crystal & space group & system & theory & enthalpy of solution from the pure element [eV] \\
\hline
Zr & P6$_{3}$/mmc & single antimony impurity atom & ML-r2SCAN & -1.50 \\